Estimates from a network trained on simulations for possibly hypothetical materials (not calculations).

LaO$_{16}$Rb$_{4}$Ti (P2$_{1}$/c) by ML-r²SCAN+rVV10 => Young's modulus 32.0 GPa